According to ML-r2SCAN with HSE06 band edges, N vacancy in Sb2H18C15N2 in P-1 (in the growth that favours it most) (remark: further charges may be stable) has a defect formation energy with E<sub>F</sub> halfway between the VBM and CBM of 1.6 eV.